Formula; Functional; Remark; Schottky barrier Φ_n [eV]
RhPb on a 4H-SiC (000-1) substrate; ML-r2SCAN with HSE06 band edges; this method failed a lab check; 1.32
TiOs on AlN(0001); ML-r2SCAN with HSE06 band edges; this method failed a lab check; 2.27
Re3B on O-terminated diamond(111); ML-r2SCAN with HSE06 band edges; this method failed a lab check; 3.27
RhPb2 on 3C-SiC(001); ML-r2SCAN with HSE06 band edges; this method failed a lab check; 0.72
TiAl3 on an AlGaN2 (000-1) substrate; ML-r2SCAN with HSE06 band edges; this method failed a lab check; 1.26
ZrPt3 on a CdTe (110) substrate; ML-r2SCAN with HSE06 band edges; this method failed a lab check; 0.14
Rh2P on AlGaN2(000-1); ML-r2SCAN with HSE06 band edges; this method failed a lab check; 2.27
V2C on a Si (001) substrate, with interfacial Be; ML-r2SCAN with HSE06 band edges; this method failed a lab check; 0.48
MoAl5 on a CdZnTe2 (001) substrate; ML-r2SCAN with HSE06 band edges; this method failed a lab check; 0.46
TiCr2 on a F-terminated diamond (001) substrate; ML-r2SCAN with HSE06 band edges; this method failed a lab check; 0.68
ErAu2 on an InAlP2 (001) substrate; ML-r2SCAN with HSE06 band edges; "this method failed a lab check; 4f levels left out"; 0.86
Hf5Si3 on a Si (111) substrate, with interfacial Hf; ML-r2SCAN with HSE06 band edges; this method failed a lab check; 0.36
OsO2 on a Si (111) substrate; ML-r2SCAN with HSE06 band edges; this method failed a lab check; 0.41
ErPt2 on a β-Ga2O3 (001) substrate; ML-r2SCAN with HSE06 band edges; "this method failed a lab check; 4f levels left out"; 0.07
ScSb on InGaAs2(001); ML-r2SCAN with HSE06 band edges; this method failed a lab check; -0.20
NiAl on a Ge (110) substrate; ML-r2SCAN with HSE06 band edges; this method failed a lab check; 0.48